Surrogate-model predictions

Crystal  Space group  System  Method  Remark  Result
HfO2  Pca21  interstitial Co next to interstitial N  ML-DFT-HSE06  shallow levels aren't counted  (6+/5+) thermodynamic transition level above the valence band edge 0.85 eV
4H-silicon carbide  P6₃mc  As_Si–Ag_C complex  ML-DFT-HSE06  shallow levels aren't counted  (-/2-) thermodynamic transition level above the valence band edge 2.24 eV
diamond cubic silicon  Fd-3m  Cᵢ–Na_Si complex  ML-estimated DFT-HSE06  shallow levels aren't counted  (0/-) thermodynamic transition level above the valence band edge 0.74 eV
corundum (alumina)  -  Liᵢ–Br_O complex  ML-predicted DFT-HSE06  -  association energy (energy cost of separating the pair) for Br_O′ + Liᵢ′ → (Br_O–Liᵢ)′′ 0.74 eV
CuAu-I ordered InGaAs₂  -  Ta_Ga–C_Ga complex, ordered mixed crystal  surrogate DFT-HSE06  -  association energy (energy cost of separating the pair) for neutral pair from neutral constituents 0.22 eV
LiTaO₃ (lithium tantalate)  R3c  interstitial silicon (Siᵢ) diffusion, rhombohedral, q=0  surrogate DFT-r2SCAN  -  migration barrier 1.06 eV
quartz (silica)  P3₂21  complex formed by vanadium at an interstitial site and a carbon-for-oxygen substitution  estimated DFT-HSE06  shallow levels aren't counted  (+/0) thermodynamic transition level above the valence band edge 4.56 eV
monoclinic ZrO2  P21/c  Ca on Zr's site next to W on Zr's site  ML-predicted DFT-HSE06  -  association energy (energy cost of separating the pair) for neutral pair from neutral constituents 5 eV
Ge  Fd-3m  Y migration by the interstitial mechanism, diamond-cubic, charge +1  surrogate DFT-r2SCAN  -  migration barrier 1.47 eV
cubic boron nitride  -  Naᵢ–C_N complex  estimated DFT-HSE06  -  association energy (energy cost of separating the pair) for C_N× + Naᵢ• → (C_N–Naᵢ)• 0.44 eV
ceria (CeO₂)  -  N_O–Be_Ce complex  ML-predicted DFT-HSE06  -  association energy (energy cost of separating the pair) for Be_Ce′′ + N_O•••• → (Be_Ce–N_O)•• 3.17 eV
wurtzite aluminum nitride  P6₃mc  Crᵢ–Na_Al complex  ML-predicted DFT-HSE06  -  association energy (energy cost of separating the pair) for Na_Al′′ + Crᵢ• → (Na_Al–Crᵢ)′ 1.76 eV
bixbyite indium oxide  -  Ti_In–Ga_O complex  ML-DFT-HSE06  -  association energy (energy cost of separating the pair) for Ga_O× + Ti_In• → (Ga_O–Ti_In)• 0.69 eV
wurtzite zinc oxide  -  Znᵢ–Ge_Zn complex  surrogate DFT-HSE06  -  association energy (energy cost of separating the pair) for Fermi level in the middle of the gap -1.58 eV
monoclinic gallium oxide  -  Niᵢ–Be_Ga complex  ML-DFT-HSE06  shallow levels aren't counted  (0/-) thermodynamic transition level below the conduction band edge 0.35 eV
zinc-blende GaP  F-43m  Ca on Ga's site next to N on P's site  ML-estimated DFT-HSE06  -  association energy (energy cost of separating the pair) for neutral pair from neutral constituents 0.77 eV
wurtzite gallium nitride  P6₃mc  V_Ga–Ba_Ga complex  ML-predicted DFT-HSE06  shallow levels aren't counted  (3-/4-) thermodynamic transition level above the valence band edge 3 eV
rutile tin dioxide  -  complex formed by vanadium at an interstitial site and a boron-for-tin substitution  surrogate DFT-HSE06  shallow levels aren't counted  (+/0) thermodynamic transition level above the valence band edge 2.71 eV
cubic gallium arsenide  -  Feᵢ–As_Ga complex  ML-predicted DFT-HSE06  -  association energy (energy cost of separating the pair) for As_Ga• + Feᵢ• → (As_Ga–Feᵢ)•• 0.07 eV
zinc-blende cadmium telluride  -  Niᵢ–I_Te complex  ML-predicted DFT-HSE06  -  association energy (energy cost of separating the pair) for Fermi level in the middle of the gap 0.11 eV
cubic yttrium oxide  -  W_Y–B_Y complex  estimated DFT-HSE06  -  association energy (energy cost of separating the pair) for B_Y× + W_Y••• → (B_Y–W_Y)••• 1.03 eV
zircon-type hafnium silicate  -  complex formed by vanadium at an interstitial site and a scandium-for-hafnium substitution  ML-predicted DFT-HSE06  shallow levels aren't counted  (2+/+) thermodynamic transition level below the conduction band edge 4.35 eV
diamond (carbon)  -  Zn_C–As_C complex  ML-predicted DFT-HSE06  shallow levels aren't counted  (0/-) thermodynamic transition level above the valence band edge 2.58 eV
hexagonal lanthanum oxide  P-3m1  W_La–Sr_La complex  surrogate DFT-HSE06  -  association energy (energy cost of separating the pair) for Sr_La′ + W_La••• → (Sr_La–W_La)•• 0.58 eV
Si₃N₄ (silicon nitride)  P6₃/m  interstitial antimony (Sbᵢ) diffusion, β-phase, q=+3  estimated DFT-r2SCAN  -  migration barrier 0.37 eV
MgO  Fm-3m  F on O's site next to In on Mg's site  estimated DFT-HSE06  shallow levels aren't counted  (2+/+) thermodynamic transition level above the valence band edge 5.2 eV